Predictions of a model fitted to DFT (not first-principles results):

Q: What does ML-r²SCAN give for amorphous Co54Y46 oxide (remark: a learned potential made the glass)?
A: The ε(0) is 17.1.

Q: What does an ML model of the study of a defect (r2SCAN, against HSE06's band edges) give for H at an interstitial site in CuGaOS [P2₁/c] (remark: further charges may be stable)?
A: The defect formation energy E_f (E_F at midgap, most favorable chemical potentials) is 1.41 eV.

Q: What does ML-r²SCAN give for Sc₆AgAl₃ [P2₁/m]?
A: The bulk modulus is 76 GPa.

Q: What does ML-r2SCAN+rVV10 give for Zr₆Ta₂Ti₃NiS₂₄ [Cmc2₁]?
A: The formation energy is -1.49 eV/atom.

Q: What does ML-r2SCAN with HSE06's shift give for melt-quenched amorphous La₃₀S₄₅Se₂₅ (remark: a learned potential made the glass; this method failed a lab check)?
A: The predicted Tauc band gap is 2.44 eV.

Task: estimate the ML-DD-RSH-CAM result for a Cl substitutional on O in CsKSb₂O₄ [C2] (remark: further charges may be stable).
Answer: E(+/0) - E_VBM 3.31 eV

Task: estimate the ML-r2SCAN+rVV10 result for ZrTiS₆ [P31m].
Answer: formation energy -1.26 eV/atom

Q: What does ML-r²SCAN give for H8C8IN7O4 [P-1]?
A: The ε_s is 4.82.

Q: What does ML-HSE06 give for HgSrMgAsP [Cmc2₁]?
A: The electronic dielectric constant is 9.5.

Q: What does ML-r²SCAN give for Ag3In(PO4)2 [C2/m]?
A: The bulk modulus is 102 GPa.

Task: estimate the ML-r²SCAN result for Zn2SiSe4 [I-42m].
Answer: isotropic average of the lattice thermal conductivity tensor at room temperature without isotopic disorder (phonon Boltzmann equation, r2SCAN meta-GGA) 7.9 W/(m K)

Q: What does ML-r²SCAN give for CsRbNpO4 [I4mm]?
A: The α_V/3 at room temperature is 16.2 ×10⁻⁶ K⁻¹.

Task: estimate the ML-r2SCAN with HSE06 band edges result for a Te substitutional on P in ruthenium tetraphosphide [P1̄] (remark: further charges may be stable).
Answer: E(+/0) - E_VBM 1.77 eV

Task: estimate the ML-r²SCAN result for the (1 0 0) facet of Zn₃Te₂S [Cmc2₁].
Answer: E_vac − E_VBM 5.77 eV

Task: estimate the ML model of a dielectric-dependent hybrid + spin-orbit coupling result for K0.5Ag0.5NbO3/SrSnO3 on SrTiO3(001) (remark: this method failed a lab check).
Answer: conduction band offset ΔE_c (positive if lower in the first layer) 0.99 eV

Q: What does ML-r²SCAN give for the (1 1 0) facet of HfTiNiIr [F4̄3m]?
A: The E_vac − E_F is 4.05 eV.

Q: What does ML-r2SCAN with HSE06 band edges give for the NiGe–N-terminated diamond(111) interface (remark: this method failed a lab check)?
A: The E_c − E_F at the interface is 0.73 eV.

Q: What does ML-r²SCAN give for a Ta₃Mn/a-HfSiO₄ stack (remark: a learned potential made the glass; this method failed a lab check)?
A: The effective workfunction Φ_eff is 4.15 eV.

Q: What does ML-r²SCAN give for HfSc₁₁TaRu₆ [P3̄m1]?
A: The elastic shear modulus is 38.0 GPa.

Task: estimate the ML-HSE06 with spin-orbit coupling where it matters, over all directions result for Ca₃Zn₂As₂IrF₇ [P1].
Answer: average electron effective mass 0.54 mₑ

Task: estimate the ML-r2SCAN+rVV10 with HSE06 band edges result for the orthorhombic KO(110)/cubic ZnGa₂O₄(111) interface.
Answer: valence band offset ΔE_v (positive if lower in the substrate) 1.44 eV

Task: estimate the ML-r²SCAN result for a neutral missing P atom in Sr₄SiP₄ [P2₁/c] (P-rich chemical potentials).
Answer: ΔE_f 2.97 eV

Task: estimate the ML-r2SCAN+rVV10 result for amorphous S79Ge21 oxide (remark: a learned potential made the glass).
Answer: Young modulus 42.8 GPa

Q: What does ML-r²SCAN give for Ca₂Au₇Ge [P4̄m2]?
A: The room-temperature resistivity is 34.0 μΩ·cm.